According to an ML model of a learned potential, melt-quenched amorphous Si0.71Sc0.29O1.855 has a density of 2.54 g/cm3.
At the ML model of a learned potential level, amorphous Se75Sc17Sr8 oxynitride with 26% N shows a density of 3.95 g/cm3.